Estimated by a model fitted to DFT

ML-HSE06 gives a single C interstitial and the F_C substitutional defect on neighbouring sites in 4H-SiC an energy gain upon F_C(+1) + C_i(-1) → F_C–C_i(0) of 4.67 eV.
ML-HSE06 gives the nearest-neighbour pair of O at an interstitial site and the W_Hf substitutional defect in polar orthorhombic HfO2 a complex binding energy for total charge 0 of 1.16 eV.
ML-predicted HSE06 gives a complex of an In_Si substitution and a potassium atom at an interstitial site in silicon a binding energy of the 0 complex of 0.61 eV.